PtAg₂Ca₂ in Ibam, #72 was studied in ML-DFT-PBEsol, where its states at Fermi level equals 0.380 per eV per atom.
LaMg₂Cr₆ in Immm, #71 was studied in ML-DFT-r2SCAN, where its wavelength (dip in reflectance) equals 478 nm.
Within ML-r2SCAN+U+rVV10 shifted to the HSE06 gap, Tl3Ni2F7 in Cmmm is found to have an estimated onset above band gap of 0.180 eV.
Within ML-r2SCAN+rVV10, MgPtSe₄ in C2/m, #12 is found to have an interband ε2 (1.5 eV) of 16.7.
NaNiF4 in P21/c (at 300 K) was studied in ML-r2SCAN+U, where its frequency below which heat is carried (50%) equals 64.0 cm-1.
R-3 CaPdF6(10-11) on I-42d SiO2(110) was studied in ML-r2SCAN+rVV10, where its interface dipole equals -1.93 eV.
Within ML-DFT-r2SCAN, Pd₃In₂Ga₂ in Immm, #71 is found to have an interband ε2 (1 eV) of 25.2.
Within ML-DFT-r2SCAN, Hf3Sc6MnN10 in R-3m is found to have a Poisson ratio of 0.201.